Estimated by a model fitted to DFT

ML-estimated HSE06 hybrid DFT run on alpha-quartz SiO2 [P3221], Na on Si's site next to interstitial Si finished: binding energy of the complex (neutral defects, positive means attraction) = 9.62 eV
ML-estimated HSE06 hybrid DFT run on zinc-blende GaAs [F-43m], Re on Ga's site next to Sn on Ga's site finished: binding energy of the complex (Fermi energy at mid-gap, positive means attraction) = 0.09 eV